Neural-network predictions.

Crystal; Method; ΦBn [eV]
thortveitite-type Y2Si2O7(110) covered by Ni(001); ML-r2SCAN+rVV10 with HSE06 band edges; 2.46
Pt(001) on MgAl2O4(001) (spinel structure); ML-r2SCAN+rVV10 with HSE06 band edges; 3.98
zircon-type YPO4(100) covered by Pd(001); ML-r2SCAN+rVV10 with HSE06 band edges; 4.22
antifluorite-type Na2O(111) covered by Cu(111); ML-r2SCAN+rVV10 with HSE06 band edges; 2.56